Estimated by a model fitted to DFT

a Ta (100)/Ba4As2O (001) junction was studied in ML-estimated r2SCAN+rVV10 (remark: this method failed a lab check: work of separation), where its work of separation equals 1.3 J/m2. P-31m Ta2N(0001) on P-421m BaTe3(101) was studied in ML-estimated r2SCAN+rVV10 (remark: this method failed a lab check: work of separation), where its work of separation equals 2.9 J/m2. a Si2N2O (100)/SnSe (100) [Pnma] junction was studied in ML-estimated r2SCAN+rVV10, where its work of separation equals 1.6 J/m2. Within ML-estimated r2SCAN+rVV10, a Ti5Te4 (100)/HfSi (001) junction is found to have a work of separation of 1.3 J/m2. Fm-3m ThGe(100) on Fd-3m ZrMo2(110) was studied in ML-estimated r2SCAN+rVV10, where its work of separation equals 3 J/m2. Within ML-estimated r2SCAN+rVV10, an YGe3 (010)/YPtSb (110) junction (remark: this method failed a lab check: work of separation) is found to have a work of separation of 1.9 J/m2. Within ML-estimated r2SCAN+rVV10, a Mo3B2 (100)/CaSO4 (010) junction (remark: this method failed a lab check: work of separation) is found to have a work of separation of 0.9 J/m2. Within ML-estimated r2SCAN+rVV10, a HoMg (110)/Zr2Se (100) junction is found to have a work of separation of 1.8 J/m2. the interface between La (001) and LaInO3 (001) was studied in ML-estimated r2SCAN+rVV10 (remark: this method failed a lab check: a work of adhesion's change between two substrates), where its work of separation equals 3.1 J/m2. Within ML-estimated r2SCAN+rVV10, a Rb2PtS2 (011)/SrMg2N2 (10-11) junction is found to have a work of separation of 0.5 J/m2. a K2Se (111)/TiS2 (0001) junction was studied in ML-estimated r2SCAN+rVV10, where its work of separation equals 0.4 J/m2. Within ML-estimated r2SCAN+rVV10, Im-3m V(110) on P-421m BaTe3(100) (remark: this method failed a lab check: work of separation) is found to have a work of separation of 2.8 J/m2. a Cs2ZrCl6 (110)/LaOF (100) junction was studied in ML-estimated r2SCAN+rVV10, where its work of separation equals 0.3 J/m2. Within ML-estimated r2SCAN+rVV10, a ZnF2 (100)/TeO2 (101) junction is found to have a work of separation of 0.6 J/m2. Within ML-estimated r2SCAN+rVV10, P63/mmc Co(10-11) on R-3 ZnPdF6(0001) (remark: this method failed a lab check: work of separation) is found to have a work of separation of 2.8 J/m2. Pm-3n Nb3Ge(100) on C2/c BiVO4(010) was studied in ML-estimated r2SCAN+rVV10 (remark: this method failed a lab check: work of separation), where its work of separation equals 2.7 J/m2. Within ML-estimated r2SCAN+rVV10, an YIr2 (110)/DyH2 (110) junction is found to have a work of separation of 3.1 J/m2. Within ML-estimated r2SCAN+rVV10, the interface between Mg (0001) and zinc blende-structured SiC (110) (remark: this method failed its lab check) is found to have a work of separation of 2.2 J/m2. a WB (001)/FeCo (110) junction was studied in ML-estimated r2SCAN+rVV10, where its work of separation equals 4.8 J/m2. a PtCoO2 (0001)/CeO2 (111) junction was studied in ML-estimated r2SCAN+rVV10 (remark: this method failed a lab check: work of separation), where its work of separation equals 2.8 J/m2. Within ML-estimated r2SCAN+rVV10, a ThN (100)/Y2C (0001) junction is found to have a work of separation of 1.3 J/m2. a tetragonal MoO2 (100)/BaNiO3 (10-10) junction was studied in ML-estimated r2SCAN+rVV10 (remark: this method failed a lab check: work of separation), where its work of separation equals 0.5 J/m2. Within ML-estimated r2SCAN+rVV10, P63mc MoN(11-20) on R-3m B6O(01-12) (remark: this method failed a lab check: work of separation) is found to have a work of separation of 3.9 J/m2. I41md NbP(001) on Fd-3m HfW2(100) was studied in ML-estimated r2SCAN+rVV10, where its work of separation equals 4.5 J/m2. P-3m1 Sb2Te(0001) on Pm-3m TbHg(100) was studied in ML-estimated r2SCAN+rVV10, where its work of separation equals 2.5 J/m2. Within ML-estimated r2SCAN+rVV10, a SrMg2As2 (0001)/BaSiO3 (001) junction is found to have a work of separation of 0.8 J/m2. an Y5Ge3 (0001)/NiAl (111) junction was studied in ML-estimated r2SCAN+rVV10, where its work of separation equals 3.1 J/m2. Within ML-estimated r2SCAN+rVV10, a Ti2N (110)/HfS2 (0001) junction (remark: this method failed a lab check: work of separation) is found to have a work of separation of 2.4 J/m2. Within ML-estimated r2SCAN+rVV10, a Mo3B2 (201)/LiI (100) junction (remark: this method failed a lab check: work of separation) is found to have a work of separation of 0.7 J/m2. Within ML-estimated r2SCAN+rVV10, a Pd (111)/CaI2 (0001) junction (remark: this method failed a lab check: work of separation) is found to have a work of separation of 0.6 J/m2. a TmAu (100)/Li (111) junction was studied in ML-estimated r2SCAN+rVV10, where its work of separation equals 2 J/m2. an Ir2Si (001)/ZrTe (10-11) junction was studied in ML-estimated r2SCAN+rVV10, where its work of separation equals 3.7 J/m2.